## YZrSb2Rh4 [I-4m2]
ML-DFT-r2SCAN results
VLT (10 nm film): 22.2 %

## GaRhTa [Pnma]
ML-DFT-r2SCAN results
VLT (10 nm film): 19.1 %

## SnGeTe2SeS [F-43m]
ML-r2SCAN+rVV10 results
VLT (10 nm film): 54.3 %

## Zr3Mn2Au3 [P-62m]
ML-DFT-r2SCAN results
VLT (10 nm film): 24.1 %

## AuAcAsO [P4/nmm]
ML-DFT-r2SCAN results
VLT (10 nm film): 61.5 %

## In2RuSc5 [I4_1/acd]
ML-DFT-r2SCAN results
VLT (10 nm film): 27.6 %

## InCuSrLa [F-43m]
ML-DFT-r2SCAN results
VLT (10 nm film): 26.8 %

## RhRuAuSb [I-4m2]
ML-DFT-r2SCAN results
VLT (10 nm film): 22.6 %

## Ba6RhPt2 [Pnnm]
ML-DFT-r2SCAN results
VLT (10 nm film): 49.6 %

## AlPd2Mg3La2 [Cm]
ML-DFT-r2SCAN results
VLT (10 nm film): 22.8 %

## Pt2Sn3Sr6C11 [P2_1/m]
ML-DFT-r2SCAN results
VLT (10 nm film): 46.7 %

## Sc4C3N [R-3m]
ML-DFT-r2SCAN results
VLT (10 nm film): 47.4 %